Estimates, from a fitted model

For each compound: ML-estimated thermal conductivity [W/(m K)]; ML-estimated formation enthalpy [eV/atom]; ML-estimated melting point [kelvin]; ML-estimated Debye characteristic temperature [K]
NaInSeO, 2.48, -1.40, 1203, 242
GaFeBr$_{5}$, 0.99, -0.92, 571, 145
SrGeAs$_{2}$, 2.73, -0.64, 1229, 227
CdS0.2Te0.8, 1.86, -0.55, 1321, 163
Sc$_{2}$CdSe$_{3}$S, 2.40, -1.61, 1611, 239
B$_{0.9}$Rh$_{0.1}$ [Pnnm, orthorhombic], 33.9, -0.14, 1948, 972
K$_{2}$SiAg$_{2}$S$_{4}$, 0.55, -0.93, 1054, 211
Ba$_{8}$Hf$_{6}$MnS$_{22}$, 0.97, -2.05, 1750, 268
BCe$_{3}$RhO$_{9}$, 3.67, -3.02, 1850, 390
V$_{2}$NiS$_{4}$, 3.12, -0.94, 1392, 397
Ag$_{9}$SbTe$_{6}$, 0.207, -0.14, 932, 135
Rb$_{0.97}$Cs$_{0.03}$Cl, 2.22, -2.25, 965, 166
InSeF, 2.75, -1.56, 1135, 218
Cs2Sn3S4, 0.81, -0.84, 947, 156
Cu$_{3}$NbS$_{3.97}$Se$_{0.03}$ [P$\bar{4}$3m, cubic], 3.95, -0.72, 1406, 290
CaMnSe$_{3}$, 1.25, -1.19, 1223, 240